Estimates for ideal, clean interfaces

P63/mcm Zr5Al3C(10-11) on P63/mmc SrAgP(10-10) was studied in ML-r2SCAN+rVV10 (remark: this method failed a lab check: work of separation), where its interface separation energy equals 1.9 J/m^2.

tetragonal CuGaTe2(110) with an orthorhombic ScAlN2(110) [wurtzite (10-10)] overlayer was studied in ML-r2SCAN+rVV10, where its interface separation energy equals 0.92 J/m^2.

Pnma MoO3(100) on Pm-3m SrTiO3(110) was studied in ML-r2SCAN+rVV10, where its interface separation energy equals 0.36 J/m^2.

rhombohedral Bi2Se3(0001) with an A15 Nb3Te(111) overlayer was studied in ML-r2SCAN+rVV10 (remark: this method failed a lab check: work of separation), where its interface separation energy equals 2.38 J/m^2.